# Surrogate-model predictions for possibly hypothetical materials

LiRaPO4 (#63) / ML-r2SCAN+U and HSE06 / total infrared intensity: 4064 km/mol
KIn5S8 (C2/m) / ML-r2SCAN / total infrared intensity: 5943 km/mol
Ag5ScS4 (Cmc21) / ML-r2SCAN / total infrared intensity: 2559 km/mol
BiY2OF7 (#44) / ML-r2SCAN / total infrared intensity: 4769 km/mol
Li2TbNbPoO7 (#8) / ML-r2SCAN / total infrared intensity: 12730 km/mol
VSeF3 (#14) / ML-r2SCAN+U and HSE06 / total infrared intensity: 1884 km/mol
CsGdTe2 (#166) / ML-r2SCAN+rVV10 and r2SCAN / total infrared intensity: 602 km/mol
BiSe2 (#12) / ML-r2SCAN+rVV10 and r2SCAN / total infrared intensity: 1094 km/mol
AlSi3C3N (#31) / ML-r2SCAN / total infrared intensity: 10368 km/mol
LuSc(AsO4)2 (#119) / ML-r2SCAN / total infrared intensity: 8990 km/mol
anti-bixbyite Mg3P2 / ML-r2SCAN / total infrared intensity: 2771 km/mol
MnHf4(PO4)6 (#148) / ML-r2SCAN+U and HSE06 / total infrared intensity: 35312 km/mol
HfVO4F (#12) / ML-r2SCAN / total infrared intensity: 7844 km/mol
BaCd2Sb2 (#164) / ML-r2SCAN+rVV10 and r2SCAN / total infrared intensity: 1017 km/mol
SrIn2TiF8 (P2/m) / ML-r2SCAN+U and HSE06 / total infrared intensity: 4957 km/mol
Ca3Mo2O8 (#5) / ML-r2SCAN+U and HSE06 / total infrared intensity: 11598 km/mol
Co10Ge3O16 (#166) / ML-r2SCAN+U and HSE06 / total infrared intensity: 17012 km/mol
Mn2GeSO6 (#157) / ML-r2SCAN+U and HSE06 / total infrared intensity: 6635 km/mol
K2Ti6O13 (#12) / ML-r2SCAN / total infrared intensity: 35447 km/mol
CuCa3O4 (#65) / ML-r2SCAN / total infrared intensity: 5344 km/mol
Ag3PbF7 (Cm) / ML-r2SCAN / total infrared intensity: 2003 km/mol
LaInTeO (P-6m2) / ML-r2SCAN+rVV10 and r2SCAN / total infrared intensity: 3126 km/mol
MgCd3O4 (#215) / ML-r2SCAN / total infrared intensity: 4158 km/mol
Al4Zn6CdSiAg2Te16 (#31) / ML-r2SCAN / total infrared intensity: 3627 km/mol